Values estimated by a neural network (not simulated directly).

With ML-DFT (r2SCAN), we obtain for Zn₂CoSc (space group No. 63) a bulk resistivity at room temperature of 42 μΩ·cm.
Calculations on a (101̄1)-oriented La₈P₃Se₄S surface (space group No. 166) with ML-BEEF-vdW, on RPBE's structures yield an energy of adsorption Ead of oxygen at the BEEF-vdW level of -2.1 eV.
Calculations on a (100)-oriented Co₂As surface (space group No. 62) with ML-DFT (r2SCAN) yield a surface energy of 1.1 J/m^2.
Calculations on SnNi₃Ca₂As₂Se₄ (space group No. 100) with ML-DFT (r2SCAN) yield a bulk modulus of 66 GPa.
With ML-r2SCAN+rVV10 with HSE06 band edges, we obtain for Fm-3m NbN(100) on P-3m1 La2O3(0001) (remark: this method failed a lab check) an n-type Schottky barrier of 1.3 eV.
Calculations on glassy nickel-zirconium-cobalt (76 at.% Ni, 20 at.% Zr and 4 at.% Co) with ML-DFT (r2SCAN) (remark: a learned potential made the glass) yield a mass density ρm of 8.5 g/cm3.
Calculations on trigonal CaMg₂Sb₂(0001) on top of orthorhombic InS(100) with ML-r2SCAN+rVV10 (remark: this method failed a lab check) yield an interfacial work of separation of 0.5 J/m^2.
Calculations on Sn₃₀.₃Si₃O₆₆.₇ glass with ML-r2SCAN+rVV10 (remark: a learned potential made the glass) yield a formation energy per atom (E_form) of -1.8 eV/atom.